Estimated by a model fitted to DFT

compound, symmetry, system, functional, remark, result
C, "Fd3̄m, #227", iron–chlorine complex (Fe_C–Clᵢ), surrogate HSE06, -, association energy for Fe_C× + Clᵢ• → (Fe_C-Clᵢ)• (> 0 is attractive) 2.06 eV
quartz (SiO₂), "P3₂21, #154", carbon–oxygen complex (C_O–Oᵢ), estimated HSE06, -, association energy for C_O′′ + Oᵢ′′ → (C_O-Oᵢ)′′′′ (> 0 is attractive) -2.24 eV
zinc-blende InP, F-43m, Re on In's site next to S on P's site, ML-estimated HSE06, shallow levels aren't counted, (+2/+1) charge transition level above the VBM 0.5 eV
zinc blende ZnS, -, "vacancy-assisted diffusion of substitutional tin on zinc sites, charge state 0", ML-estimated HSE06, -, migration barrier 1.66 eV
alpha-quartz GeO₂, "P3₁21, #152", sodium–silicon complex (NaGe–SiGe), ML-predicted HSE06, shallow levels aren't counted, (−2/−3) charge transition level above the VBM 3.36 eV
alpha-GaN, -, hafnium–vacancy complex (HfGa–VN), ML-predicted HSE06, -, association energy for Hf_Ga• + V_N• → (Hf_Ga-V_N)•• (> 0 is attractive) -0.57 eV
zinc blende CdTe, -, "diffusion of interstitial nitrogen, charge state 0", ML-r²SCAN, -, migration barrier 0.77 eV
wurtzite AlN, P63mc, Na on Al's site next to P on N's site, ML-HSE06, shallow levels aren't counted, (+3/+2) charge transition level above the VBM 1.03 eV
ZnO, P63mc, "C migration by the interstitial mechanism, wurtzite, charge 0", ML-estimated HSE06, -, migration barrier 1.8 eV
monoclinic HfO₂, "P2₁/c, #14", hafnium divacancy (VHf–VHf), ML-predicted HSE06, -, association energy for Fermi level at the host's own trapped hole's level (> 0 is attractive) -0.17 eV
ZB GaAs, -, manganese–silicon complex (MnGa–SiAs), ML-estimated HSE06, -, association energy for EF at the CBM (> 0 is attractive) -0.44 eV
diamond cubic Si, "Fd3̄m, #227", chromium at an interstitial site adjacent to vanadium at an interstitial site, surrogate HSE06, shallow levels aren't counted, donor ionization energy (+1/0) 0.08 eV
HfZrO4, Pc, "Ba on Zr's site next to Zn on Zr's site, an ordered alloy", surrogate HSE06, shallow levels aren't counted, (−2/−4) charge transition level above the VBM 2.27 eV
anatase TiO₂, "I4₁/amd, #141", phosphorus–zinc complex (PO–ZnTi), ML-estimated HSE06, -, association energy for neutral pair from neutral constituents (> 0 is attractive) 4.37 eV
C-type Y₂O₃, -, carbon–zinc complex (CY–ZnY), ML-estimated HSE06, shallow levels aren't counted, (−2/−4) charge transition level above the VBM 4.92 eV
MgO, Fm-3m, N on O's site next to Zn on Mg's site, ML-estimated HSE06, -, association energy for neutral pair from neutral constituents (> 0 is attractive) 0.43 eV
baddeleyite (ZrO₂), -, sodium–tantalum complex (NaZr–TaZr), ML-predicted HSE06, -, association energy for Na_Zr′′′ + Ta_Zr× → (Na_Zr-Ta_Zr)′′′ (> 0 is attractive) 0.15 eV
4H-SiC, -, molybdenum–oxygen complex (MoSi–OC), ML-HSE06, -, association energy for EF at midgap (> 0 is attractive) 1.13 eV
β-Ga₂O₃, -, "diffusion of interstitial carbon, charge state +2", ML-HSE06, -, migration barrier 1.23 eV
zircon-type HfSiO₄, -, antimony–tantalum complex (SbSi–TaSi), ML-estimated HSE06, shallow levels aren't counted, (+2/0) charge transition level above the VBM 4.3 eV
InGaZnO₄, "P2/m, #10", "tin–lithium complex (Sn_In–Liᵢ), ordered mixed crystal", ML-estimated HSE06, -, association energy for neutral pair from neutral constituents (> 0 is attractive) -0.39 eV
cubic In₂O₃, -, sulfur–zirconium complex (SO–ZrIn), ML-HSE06, -, association energy for Fermi level at the host's own trapped hole's level (> 0 is attractive) -1.63 eV
h-BN, P63/mmc, Zn on B's site next to Zn on B's site, ML-HSE06, -, association energy for Zn_B× + Zn_B× → (Zn_B-Zn_B)× (> 0 is attractive) 0.7 eV
rutile SnO₂, "P4₂/mnm, #136", tantalum–lithium complex (Ta_Sn–Liᵢ), ML-estimated HSE06, -, association energy for EF at midgap (> 0 is attractive) -0.31 eV
zinc-blende AlAs, F-43m, Si on Al's site next to interstitial F, ML-estimated HSE06, shallow levels aren't counted, (+2/0) charge transition level below the CBM 1.92 eV
GaSb, F-43m, "Ti migration by the vacancy mechanism, zinc-blende, on Ga's site, paired with a vacancy of Ga, charge +1", ML-r²SCAN, -, migration barrier 1.78 eV
tungstenite (WS₂), "P6₃/mmc, #194", zirconium–manganese complex (Zr_W–Mnᵢ), ML-predicted HSE06, -, association energy for EF at the CBM (> 0 is attractive) 1.11 eV
beta-Si3N4, P63/m, Ca on Si's site next to interstitial H, ML-predicted HSE06, shallow levels aren't counted, (+1/0) charge transition level above the VBM 0.65 eV
corundum (Al₂O₃), -, zirconium on the aluminum site adjacent to vanadium at an interstitial site, ML-HSE06, -, association energy for EF at the CBM (> 0 is attractive) 1.73 eV
cubic Sc₂O₃, -, silicon–lithium complex (Si_Sc–Liᵢ), ML-predicted HSE06, shallow levels aren't counted, (0/−2) charge transition level above the VBM 5.54 eV
zinc-blende SiGe, F-43m, "Fe on Si's site next to a vacancy of Ge, an ordered alloy", estimated HSE06, -, association energy for Fe_Si× + V_Ge× → (Fe_Si-V_Ge)× (> 0 is attractive) 1.38 eV
molybdenite (MoS₂), "P6₃/mmc, #194", carbon–lithium complex (C_Mo–Liᵢ), ML-predicted HSE06, shallow levels aren't counted, acceptor ionization energy (0/−1) 0.41 eV